Q: What does ML-HSE06 with spin–orbit coupling give for the interface of Al₀.₅₆₂₅Ga₀.₄₃₇₅As₀.₀₆₂₅P₀.₉₃₇₅ with In₀.₆₂₅Al₀.₃₇₅As₀.₃₇₅P₀.₆₂₅ grown on AlP(001) (remark: this method failed a lab check)?
A: The valence band offset ΔE_v (positive if lower in In₀.₆₂₅Al₀.₃₇₅As₀.₃₇₅P₀.₆₂₅) is -0.59 eV.

Task: estimate the ML-r2SCAN+rVV10 result for Rb₂PdS₃ (C2/m) (at 300 K).
Answer: lattice contribution to thermal conductivity in the isotopically pure limit 1.30 W/m·K

Task: estimate the ML-HSE06 with spin–orbit coupling result for In0.375Ga0.625As0.8125P0.1875/In0.125Al0.3125Ga0.5625As on InP(001) (remark: this method failed a lab check).
Answer: valence band offset ΔE_v (positive if lower in In₀.₁₂₅Al₀.₃₁₂₅Ga₀.₅₆₂₅As) 0.05 eV

Q: What does ML-r2SCAN with HSE06 band edges give for Ca(Lu) in perovskite lanthanum lutetium oxide (in the growth that favours it most) (remark: further charges may be stable)?
A: The formation energy ΔE_f with the Fermi level at the center of the bandgap is -1.12 eV.

Q: What does ML-r²SCAN give for Li₇Sn₂ (Cmmm)?
A: The free-carrier plasma frequency is 2.85 eV.

Task: estimate the ML-r2SCAN+rVV10 result for LiHf₂Ta₂PtSe₉ (P2₁/m).
Answer: predicted E_gap 0.00 eV

Q: What does ML-HSE give for K₅Na₃Sb₅Nb₃O₂₄ (P1)?
A: The predicted E_gap is 3.65 eV.

Task: estimate the ML-r²SCAN result for AlN(000-1) contacted by MgAu.
Answer: interfacial energy γ 1.70 J m-2

Task: estimate the ML-r2SCAN+rVV10 result for a-La₀.₅₇Si₀.₄₃Ox (remark: a learned potential made the glass).
Answer: dens. 4.95 g cm⁻³

Q: What does ML-r²SCAN give for the (111) facet of NbIn₂Ru (P4/mmm)?
A: The surface energy σ is 1.03 J m-2.

Task: estimate the ML-r2SCAN+rVV10 with HSE06 band edges result for rhombohedral ZnPtF₆(01-12) grown on rhombohedral Al₂O₃(0001).
Answer: valence band offset ΔE_v (positive if lower in Al₂O₃) -1.52 eV

Q: What does ML-HSE06 with spin–orbit coupling give for AlN/Mg0.1875Zn0.8125O on ZnO(10−10) (remark: this method failed a lab check)?
A: The valence band offset ΔE_v (positive if lower in Mg₀.₁₈₇₅Zn₀.₈₁₂₅O) is -0.35 eV.

Task: estimate the ML-r2SCAN+rVV10 result for (N₂K₅)₂(C₆O₄Cl₂) (P2₁/c).
Answer: predicted E_gap 4.39 eV

Q: What does ML-r²SCAN give for Sn3Mo on amorphous Al2O3 (remark: a learned potential made the glass; this method failed a lab check)?
A: The effective work function is 4.28 eV.

Q: What does ML-r²SCAN give for a-SiO₂ covered by Ta₃Ga (remark: a learned potential made the glass; this method failed a lab check)?
A: The effective work function is 4.17 eV.

Task: estimate the ML-r2SCAN+rVV10 with HSE06 band edges result for an orthorhombic Cu₂SnTe₃(010) contact on cubic BaZrO₃(100) (remark: this method failed a lab check).
Answer: Schottky barrier to the conduction band 2.29 eV

Task: estimate the ML-r2SCAN with HSE06's shift result for a-Al₀.₃₅Si₀.₃₃Hf₀.₃₂Ox (remark: a learned potential made the glass; this method failed a lab check).
Answer: predicted band gap energy by the Tauc method 6.01 eV

Task: estimate the ML-r2SCAN with HSE06's shift result for amorphous Ge17P10Se43S30 (remark: a learned potential made the glass; this method failed a lab check).
Answer: predicted band gap energy by the Tauc method 1.95 eV

Q: What does ML-r²SCAN give for a-AlLuOx (Al:Lu = 63:37) (remark: a learned potential made the glass)?
A: The ε(0) is 10.9.

Task: estimate the ML-r2SCAN+rVV10 result for cubic ZrMo₂(111) covered by orthorhombic LaRh(010) (remark: this method failed a lab check).
Answer: work of separation 3.29 J m-2

Q: What does ML-r²SCAN give for the (321) surface of Al5Si3 (I4/mcm)?
A: The surface energy σ is 0.83 J m-2.

Task: estimate the ML model of a dielectric-dependent hybrid with spin–orbit coupling result for the interface of PbTi₀.₇₅Zr₀.₂₅O₃ with Ba₀.₅Ca₀.₅Sn₀.₇₅Ti₀.₂₅O₃ grown on KNbO₃(001) (remark: this method failed a lab check).
Answer: valence band offset ΔE_v (positive if lower in Ba₀.₅Ca₀.₅Sn₀.₇₅Ti₀.₂₅O₃) 1.48 eV

Q: What does ML-r²SCAN give for a-SiO₂ covered by Ta₃Cu (remark: a learned potential made the glass; this method failed a lab check)?
A: The effective work function is 4.04 eV.

Q: What does ML-r2SCAN+rVV10 give for the (100) surface of Er2CuAl (P-4)?
A: The work function Φ is 3.46 eV.